Estimates from a network trained on simulations for possibly hypothetical materials:

When the (010) surface of BiTaO<sub>4</sub> in C2/c (from the bulk band edges) is calculated with ML-HSE06, the ionization energy is 6.42 eV. We ran ML-HSE06 on the (100) surface of Y<sub>8</sub>Mn<sub>3</sub>Sn<sub>4</sub>RuO<sub>24</sub> in P2<sub>1</sub>/c (from the bulk band edges) and found that its ionization energy is 4.25 eV. When the (0001) surface of Ge<sub>3</sub>TeSe<sub>2</sub> in P-3m1 (from the bulk band edges) is calculated with ML-r2SCAN+rVV10, the ionization energy is 4.22 eV. When the (0001) surface of Ra<sub>3</sub>(BO<sub>3</sub>)As in P6<sub>3</sub>/mmc (from the bulk band edges) is calculated with ML-r²SCAN, the ionization energy is 4.34 eV. We ran ML-r²SCAN on the (11-20) surface of Sr<sub>3</sub>VSbS<sub>7</sub> in P6<sub>3</sub> (from the bulk band edges) and found that its ionization energy is 3.70 eV. When the (101) surface of Ca<sub>8</sub>Cd<sub>7</sub>As<sub>6</sub>Se<sub>6</sub> in Pm (from the bulk band edges) is calculated with ML-HSE06, the ionization energy is 4.09 eV. We ran ML-HSE06 on the (110) surface of ZnAl2S4 in I-4 (from the bulk band edges) and found that its ionization energy is 8.02 eV. We ran ML-HSE06 on the (0001) surface of Sr<sub>2</sub>Y<sub>2</sub>O<sub>5</sub> in P-3m1 (from the bulk band edges) and found that its ionization energy is 6.66 eV. We ran ML-r2SCAN+rVV10 on the (101) surface of BiInO3 in P2/m (from the bulk band edges) and found that its ionization energy is 5.59 eV. When the (100) surface of Mn2TiO4 in Pbam (from the bulk band edges) is calculated with ML-HSE06, the ionization energy is 4.84 eV. When the (10-1) surface of Cs3GaP2 in P21/c (from the bulk band edges) is calculated with ML-HSE06, the ionization energy is 2.27 eV. We ran ML-r²SCAN on the (010) surface of Ni<sub>2</sub>HgAsS<sub>4</sub> in Pc (from the bulk band edges) and found that its ionization energy is 5.29 eV.